# Neural-network predictions (not simulated directly)

Compound & Symmetry & System & Functional & Remark & Result \\
\hline
Na$_3$TeI & R3, no. 146 & - & ML-r2SCAN+rVV10 & - & energy of formation -1.2 eV/atom \\
CoSi on a GaN(0001) substrate & - & - & ML-r2SCAN with HSE06 band edges & this method failed a lab check & electron barrier 0.8 eV \\
GaSCl & P2$_1$3, no. 198 & temperature: 300 & ML-r²SCAN & - & mean lattice thermal conductivity with one isotope of each element at 300 K by the Boltzmann equation in r2SCAN 0.5 W/(m K) \\
Sc$_2$ReRh & Fm$\bar{3}$m, no. 225 & (110) surface plane & ML-r²SCAN & - & surface energy 1.8 J/m2 \\
BaSrCa$_2$Mg$_2$As$_4$ & P2$_1$, no. 4 & - & ML-r2SCAN and r2SCAN+rVV10 & - & static permittivity 16 \\
Si$_2$ZrIn & Fm$\bar{3}$m, no. 225 & - & ML-r²SCAN & - & phonon-limited resistivity at 300 K 19 μΩ cm \\
ordered AuTe1.5S0.5 & P-1 & - & ML-HSE06 & - & predicted band gap 0.0 eV \\
Ga$_{0.8125}$In$_{0.1875}$Sb/Ga$_{0.5625}$Al$_{0.4375}$Sb interface, coherently strained to (110)-oriented AlAs$_{0.1875}$Sb$_{0.8125}$ & - & - & ML-HSE06 + spin-orbit coupling & this method failed a lab check & electron barrier from the first layer into the second 0.3 eV \\
BaCaMg$_8$Zn$_2$N$_8$ & P$\bar{3}$1m, no. 162 & - & ML-HSE06 & - & predicted band gap 2.3 eV \\
Ba$_3$SrCa$_2$In$_2$Sb$_6$ & P$\bar{1}$, no. 2 & (01$\bar{1}$) surface plane & ML-r2SCAN+rVV10 & - & ionization energy 3.5 eV \\
GaTi$_{36}$Se$_{18}$ & P3m1, no. 156 & - & ML-r²SCAN & - & shear modulus 61 GPa \\
Ru$_2$GaAlGe & I4$_1$/amd, no. 141 & - & ML-r²SCAN & - & phonon-limited resistivity at 300 K 25 μΩ cm \\